Machine-learned estimates follow: all values approximate what the named method would give, and none is a calculation or measurement. Some random noise has been added.

With the surrogate HSE06 hybrid DFT functional, the interstitial trapping energy for an extra scandium atom between lattice sites held at the dopant-decorated vacancy BeV in diamond cubic Si (Fd-3m, no. 227) (remark: all defects neutral) works out to about 4.2 eV.
Next is B_Si–S_i in diamond cubic silicon (Fd-3m), where surrogate HSE06 hybrid DFT puts the binding energy Eb (energy cost of separating the pair) for neutral pair from neutral constituents at 0.5 eV.
Note that the surrogate r2SCAN meta-GGA relaxed separation work for a layer of NiAl (110) on a substrate of TiB (101) with an amount of carbon equivalent to 0.83 ML sandwiched between them (remark: not checked against measurements) is about 2.08 J/m^2.
For the K (110)-on-B-ended Ta2B (001) interface carrying chromium at a coverage of 0.86 ML (remark: this method has passed no lab check, and failed one on pairs that react), surrogate r²SCAN+rVV10 gives the relaxed adhesion energy (work per area to split the interface, minimized over which surface keeps the impurity) as 1.2 J/m^2.
Based on surrogate HSE06 hybrid DFT, the association energy (neutral pair from neutral constituents, energy cost of separating the pair) for Ba on Ge's site next to interstitial W in zinc-blende SiGe (F-43m, an ordered alloy) is estimated at about 2.2 eV.
